Calculated results with some random noise added

{"formula": "β-Si3N4", "case": "B on the Si sublattice and C at a site normally held by Si on neighbouring sites", "xc": "approximate HSE06", "fixed-charge binding energy (q = +1) [eV]": 0.88}
{"formula": "4H-SiC", "case": "complex of substitutional Al on the Si sublattice and a vacant Si site", "xc": "approximate HSE06", "remark": "Al_Si–v_Si(0) can rearrange into a lower defect; Al_Si–v_Si can rearrange into a lower defect; v_Si can rearrange into a lower defect", "binding energy of the complex formed via Al_Si(0) + v_Si(0) → Al_Si–v_Si(0) [eV]": 0.56}
{"formula": "HfO2", "sg": "Pca21", "case": "O_i defect and substitutional F on the O site on neighbouring sites", "xc": "approximate HSE06", "remark": "the host may rearrange around F_O–O_i(+1); F_O–O_i(-1) has rearranged away from the named sites", "transition level for +1/-1 relative to the VBM [eV]": 1.78}
{"formula": "α-Al2O3", "case": "Ga on Al's site next to La on Al's site", "xc": "approximate HSE06", "binding energy (Fermi level at mid-gap) [eV]": 0}
{"formula": "α-quartz SiO2", "case": "S on O's site next to interstitial K", "xc": "approximate HSE06", "remark": "the host may rearrange around S_O–K_i(0)", "neutral binding energy [eV]": 0.36}
{"formula": "diamond", "case": "substitutional Si on the C site and Sn on the C sublattice side by side", "xc": "approximate HSE06", "+2/+1 level, VBM-referenced [eV]": 1.57}
{"formula": "monoclinic ZrO2", "case": "C on O's site next to Ta on Zr's site", "xc": "approximate HSE06", "complex binding energy for total charge -1 [eV]": 1.48}
{"formula": "cubic Sc2O3", "sg": "Ia-3", "case": "interstitial H atom and the H_i defect on neighbouring sites", "xc": "approximate HSE06", "transition level above valence band (+2/0) [eV]": 3.6}
{"formula": "wurtzite GaN", "sg": "P63mc", "case": "P_N-Sc_Ga complex", "xc": "approximate HSE06", "binding energy associated with P_N(0) + Sc_Ga(0) → P_N–Sc_Ga(0) [eV]": -0.01}
{"formula": "La2O3", "sg": "P-3m1", "case": "+1 state of interstitial Ru, hexagonal, unpaired electrons: 1", "xc": "approximate r2SCAN", "rate-limiting migration barrier (within the (0 0 1) plane) [eV]": 1.93}
{"formula": "diamond cubic Si", "case": "Al on Si's site next to interstitial C", "xc": "approximate HSE06", "remark": "Al_Si–C_i(+1) can rearrange into a lower defect; Al_Si–C_i can rearrange into a lower defect", "location of ε(+1/0) above the valence band edge [eV]": 0.41}
{"formula": "ZrN", "sg": "Fm-3m", "case": "Co_Zr–V_Zr pair, rock-salt", "xc": "approximate r2SCAN", "remark": "The lowest form has the vacancy as far from the guest as the definition allows, so they may repel, and be kept together only by the definition", "activation energy for migration (in all three dimensions) [eV]": 2.84}
{"formula": "rhombohedral LaAlO3", "case": "V_Al-V_O pair", "xc": "approximate HSE06", "reaction energy gain for v_Al(-3) + v_O(+2) → v_Al–v_O(-1) [eV]": 2.21}
{"formula": "Ga2O3", "sg": "C2/m", "case": "interstitial Br diffusion, β-phase, charge -1", "xc": "approximate r2SCAN", "remark": "In r2SCAN a form with the displaced host atom further from the guest, or the host further rearranged, lies up to 0.2 eV below the lowest compact form", "migration barrier (along [0 1 0]) [eV]": 0.47}
{"formula": "LiTaO3", "sg": "R3c", "case": "C migration by the interstitial mechanism, rhombohedral, charge +4", "xc": "approximate r2SCAN", "remark": "In r2SCAN a form with the displaced host atom further from the guest, or the host further rearranged, lies up to 0.2 eV below the lowest compact form", "migration enthalpy (in all three dimensions) [eV]": 1.53}
{"formula": "hafnon (HfSiO4)", "case": "N on the O sublattice in the first coordination shell of the O monovacancy", "xc": "approximate HSE06", "binding energy (positive if they attract) (N_O(+1) + v_O(+2) → N_O–v_O(+3)) [eV]": 0.21}
{"formula": "bulk 2H-WS2", "case": "N_S substitution paired with a missing S atom", "xc": "approximate HSE06", "remark": "N_S–v_S(-2) has its parts in two layers", "ε(-1/-2) referenced to the valence band edge [eV]": 1.23}
{"formula": "zinc-blende AlAs", "case": "vacancy-assisted Ge on Al sites (with V_Al) in the -2 charge state", "xc": "approximate HSE06", "migration barrier (in all three dimensions) [eV]": 2.54}
{"formula": "zinc-blende GaSb", "case": "vacancy on the Sb site paired with a H_i interstitial", "xc": "approximate HSE06", "remark": "v_Sb–H_i can rearrange into a lower defect", "transition level above valence band (+2/0) [eV]": 0.12}
{"formula": "B4 ZnO", "case": "Cl on the O site paired with substitutional Cu on the Zn sublattice", "xc": "approximate HSE06", "binding energy associated with Cl_O(+1) + Cu_Zn(0) + e⁻ → Cl_O–Cu_Zn(0) [eV]": 0.74}
{"formula": "sinoite (Si2N2O)", "case": "nearest-neighbor pair of interstitial hydrogen and fluorine replacing an oxygen atom", "xc": "approximate HSE06", "pair binding energy (F_O(-1) + H_i(-1) → F_O–H_i(-2)) [eV]": 0.26}
{"formula": "diamond-cubic Ge", "case": "Ge vacancy beside a Bi atom occupying a Ge site", "xc": "approximate HSE06", "binding energy (attraction positive) for Bi_Ge(+1) + v_Ge(-2) → Bi_Ge–v_Ge(-1) [eV]": 1.15}
{"formula": "In0.5Ga0.5As, with In and Ga in alternate (001) planes (the real alloy is mostly random)", "case": "complex of sulfur replacing an arsenic atom and interstitial hydrogen", "xc": "approximate HSE06", "pair binding energy at total charge +2 [eV]": -0.15}
{"formula": "zinc-blende GaAs", "case": "-2 state of the Zr_Ga-V_Ga pair", "xc": "approximate r2SCAN", "diffusion barrier (in all three dimensions) [eV]": 2.04}